Neural-network predictions for real and hypothetical materials

amorphous Si–Ti–O (29.3 at.% Si, 4 at.% Ti and 66.7 at.% O)
functional: an ML model of a learned potential
mass density (ρ): 2.24 g/cm³

Bi2CrO6 [Aea2], Cr vacancy (v_Cr) diffusion, ion charge: 2, path: the easiest
functional: ML-r²SCAN on a learned potential's paths
diffusion barrier: 1.94 eV

Au(001) on NbN(001) (rock salt structure)
functional: ML-r²SCAN+rVV10
remark: this method failed a lab check
interfacial work of separation: 2.05 J m⁻²

MgO(100) [Fm-3m]/XeF2(110) [I4/mmm]
functional: ML-r²SCAN+rVV10
remark: this method failed a lab check
interfacial work of separation: 0.31 J m⁻²

ML WSe2 on a ZrSiS electrode
functional: ML-r²SCAN+rVV10
unrelaxed separation energy per unit area: 0.31 J m⁻²

ZnIn2SnAs4 [Imma]
functional: ML-r²SCANh
low-frequency dielectric constant: 18.8

Cu2MgZrSe4 [I-42m]
functional: ML-DFT (r2SCAN)
r2SCAN electronic dielectric constant: 7.58

AuGaSe2 [Cc], Au_i center, in the growth that favours it most
functional: ML-r²SCAN with HSE06 band edges
remark: further charges may be stable
formation energy for EF in the middle of the band gap: 1.26 eV